| crystal | symmetry | method | remark | result |
|---|---|---|---|---|
| AuCu on diamond(111) | - | ML-r²SCAN with HSE06 band edges | this method failed a lab check | Φ$_{Bn}$ 4.09 eV |
| monoclinic Ag$_{2}$Cu$_{2}$Sn | C2/m, no. 12 | ML-r²SCAN | - | plasma frequency 7.16 eV |
| trigonal Ge$_{3}$WN$_{4}$ | P3m1, no. 156 | ML-r²SCAN | - | shear modulus 47.0 GPa |
| triclinic PdGaTe$_{6}$(010) surface | P-1, no. 2 | ML-r²SCAN | - | surface energy γ 0.13 J m-2 |